Calculated results with some random noise added

Within approximate HSE06, Sn at a site normally held by Hf adjacent to an extra O atom between lattice sites in m-HfO2 is found to have a binding energy (positive if they attract) (between neutral defects) of -0.12 eV.